Values estimated by a neural network for real and hypothetical materials (not first-principles results).

ML-HSE06 on a learned potential's paths gives gallium vacancy migration in CaFeGaO₄ [Cmcm, orthorhombic] (ion charge: 2, path: the easiest) an Em of 1.21 eV.
ML-r²SCAN+rVV10 predicts that PtTe₂(0001) [P3̄m1] on an InGaN₂(010) [Pmc2₁] [wurtzite (10-10)] substrate (remark: this method failed a lab check) has a work of separation of 0.79 J/m².
ML-HSE06 predicts that the Se_F defect in β-BiF₃ (remark: further charges may be stable) has an ε(+/0) − Ev of 2.49 eV.
ML-r2SCAN gives the V_P (q = 0) defect in BeP₂N₄ [P2₁/m, monoclinic] (P-rich) a formation enthalpy of 8.46 eV.
ML-RPBE gives the (0 0 1) facet of PdTlPb [Fmmm, orthorhombic] a RPBE-calculated adsorption energy E_ads for CO of -0.37 eV.
ML-r2SCAN predicts that the (1 0 1) facet of AlCu₃GeIr₃ [P4/mmm, tetragonal] has a work function Φ of 4.73 eV.
ML-HSE06 predicts that Zr₁₃Cd₃Mo₇N₁₇ [R3m, rhombohedral] has an estimated band-gap energy of 0.00 eV.
ML-r²SCAN+rVV10 gives RbTaSe6 [Pca21] an estimated band-gap energy of 1.41 eV.
ML-r2SCAN predicts that the (210) surface of Tm2Sn2O7 [Fd-3m] (from the bulk band edges) (remark: 4f levels left out) has an ionization potential (IP) of 6.24 eV.
ML-r2SCAN predicts that Ca₃B₂N₄ [Immm, orthorhombic] has a shear modulus G of 38.7 GPa.
ML-r²SCAN+rVV10 with HSE06 band edges gives the Fe_Cd defect in CdZnSe₂ [Pmn2₁, orthorhombic] (in the growth that favours it most) (remark: further charges may be stable) an E_form (EF at midgap) of 0.20 eV.
ML-r2SCAN predicts that a crystalline Ru₃Zr/amorphous HfO₂ stack (remark: a learned potential made the glass) has an ideal work of separation with unrelaxed surfaces of 3.27 J/m².
ML-r2SCAN predicts that the interface between MnCoSi and AlAs(110) has an energy per unit interface area of 2.65 J/m².
ML-r²SCAN+rVV10 gives K(110)/Mo₂C(110) (remark: this method failed a lab check) a work of separation of 1.18 J/m².
ML-r2SCAN predicts that Mo3Re on amorphous Al2O3 (remark: a learned potential made the glass) has an ideal work of separation with unrelaxed surfaces of 2.36 J/m².
ML-r²SCAN+rVV10 gives BiVO₄(010) [C2/c] on a Bi₂Te₃(0001) [R3̄m] substrate (remark: this method failed a lab check) a work of separation of 0.30 J/m².
ML-r2SCAN predicts that the V_Mo (q = 0) defect in MoO₃ [P4/ncc, tetragonal] (Mo-rich) has a formation enthalpy of 11.83 eV.
ML-r2SCAN gives a BaIr/amorphous HfSiO₄ stack (remark: a learned potential made the glass) an ideal work of separation with unrelaxed surfaces of 1.86 J/m².
ML-r²SCAN+U predicts that Ba₄MnO₆ [P4̄, tetragonal] has an incompressibility of 72 GPa.
ML-r2SCAN gives amorphous Co₀.₅₉Si₀.₂₉La₀.₁₂ alloy (remark: a learned potential made the glass) a formation energy of -0.25 eV atom⁻¹.
ML-r²SCAN+rVV10 predicts that the (1 1 3̄) facet of La₄N₂S₃ [C2/c, monoclinic] (from the bulk band edges) has an ionization potential (IP) of 4.49 eV.
ML-HSE06 predicts that magnesium-site vanadium in Cu₂MgSiSeS₃ [Cm, monoclinic] (remark: further charges may be stable) has an ε(0/-) − Ev of 2.53 eV.
ML-r2SCAN gives Zr6C5 [C2/m] a plasma energy of 3.42 eV.
ML-HSE06 on a learned potential's paths gives beryllium vacancy migration in Be₃WN₄ [Pmn2₁, orthorhombic] (ion charge: 2, path: the easiest) an Em of 1.60 eV.